Estimates for ideal, clean interfaces

## P213 RhSi(100) on Fm-3m ZrB12(100)
surrogate r²SCAN+rVV10 results
W_sep: 2.62 J/m²

## NiGe (001) deposited on LiPb (10-11)
surrogate r²SCAN+rVV10 results
W_sep: 1.6 J/m²

## P63mc CdS(10-10) on Pmn21 AgCd2GaS4(010)
surrogate r²SCAN+rVV10 results
W_sep: 1.07 J/m²

## YSi (111) deposited on Ba2PCl (10-14)
surrogate r²SCAN+rVV10 results
remark: this method failed a lab check: work of separation
W_sep: 0.91 J/m²

## BaZnO2 (01-12) deposited on CuRhO2 (01-12)
surrogate r²SCAN+rVV10 results
W_sep: 1.8 J/m²

## Fd-3m LuIr2(100) on Pnma Sr2Si(001)
surrogate r²SCAN+rVV10 results
remark: this method failed a lab check: work of separation
W_sep: 2.63 J/m²

## Nb2Se (100) deposited on Ag2SeO4 (011)
surrogate r²SCAN+rVV10 results
remark: this method failed a lab check: work of separation
W_sep: 1.8 J/m²

## La2Zr2O7 (110) deposited on LiBr (110)
surrogate r²SCAN+rVV10 results
W_sep: 0.62 J/m²

## P-31m Ta2N(0001) on P-3m1 Mg3Sb2(0001)
surrogate r²SCAN+rVV10 results
remark: this method failed a lab check: work of separation
W_sep: 2.33 J/m²

## NaO (10-10) deposited on SnS (100)
surrogate r²SCAN+rVV10 results
W_sep: 0.62 J/m²

## MgPd (100) deposited on CoSn (0001)
surrogate r²SCAN+rVV10 results
W_sep: 3.04 J/m²

## LaMg3 (100) deposited on ZrSi2 (001)
surrogate r²SCAN+rVV10 results
W_sep: 1.99 J/m²

## Cr3C (011) deposited on CuAu (110)
surrogate r²SCAN+rVV10 results
W_sep: 3.75 J/m²

## TaSe3 (10-1) deposited on PtAl (111)
surrogate r²SCAN+rVV10 results
W_sep: 0.86 J/m²

## Pm-3m ScAl3(100) on P63/mmc Ru2B3(10-12)
surrogate r²SCAN+rVV10 results
W_sep: 4.03 J/m²

## K (100) deposited on Ta (110)
surrogate r²SCAN+rVV10 results
W_sep: 0.91 J/m²

## Fm-3m VH2(111) on R-3c InF3(01-12)
surrogate r²SCAN+rVV10 results
remark: this method failed a lab check: work of separation
W_sep: 1.44 J/m²

## NbGe2 (10-10) deposited on Nb3B4 (001)
surrogate r²SCAN+rVV10 results
W_sep: 3.9 J/m²

## V3Sn (100) deposited on HgIn (01-12)
surrogate r²SCAN+rVV10 results
W_sep: 2.18 J/m²

## hexagonal NbN (10-12) deposited on Ag2SiS3 (001)
surrogate r²SCAN+rVV10 results
remark: this method failed a lab check: work of separation
W_sep: 2.34 J/m²

## ScSb (100) deposited on BPO4 (100)
surrogate r²SCAN+rVV10 results
remark: this method failed a lab check: work of separation
W_sep: 0.45 J/m²

## Im-3m Ir3Ge7(100) on Fd-3m NdMg2(100)
surrogate r²SCAN+rVV10 results
W_sep: 2.75 J/m²

## Tc (0001) deposited on Sb2Te3 (0001)
surrogate r²SCAN+rVV10 results
remark: this method failed a lab check: work of separation
W_sep: 1.77 J/m²

## PtSn2 (111) deposited on Mn2Au (001)
surrogate r²SCAN+rVV10 results
W_sep: 2.09 J/m²

## Bi (0001) deposited on Ti (0001)
surrogate r²SCAN+rVV10 results
W_sep: 1.78 J/m²

## NiAl(110) on LiF(110) (rock salt structure)
surrogate r²SCAN+rVV10 results
remark: this method failed a lab check: a work of adhesion's change between two substrates
W_sep: 0.66 J/m²

## I41/amd YSi2(001) on I4/mmm K2UO4(001)
surrogate r²SCAN+rVV10 results
remark: this method failed a lab check: work of separation
W_sep: 0.38 J/m²

## PdCu3 (110) deposited on Hf3Si2 (100)
surrogate r²SCAN+rVV10 results
W_sep: 4 J/m²

## Hf (10-11) deposited on TiO2 (100) (P42/mnm)
surrogate r²SCAN+rVV10 results
remark: this method failed a lab check: work of separation
W_sep: 2.93 J/m²

## ScB2 (0001) deposited on BaGeO3 (001)
surrogate r²SCAN+rVV10 results
remark: this method failed a lab check: work of separation
W_sep: 1.12 J/m²

## Fe2B (101) deposited on Nb2B3 (010)
surrogate r²SCAN+rVV10 results
W_sep: 4.61 J/m²

## Pt (100) deposited on Ru5Si3 (010)
surrogate r²SCAN+rVV10 results
W_sep: 4.47 J/m²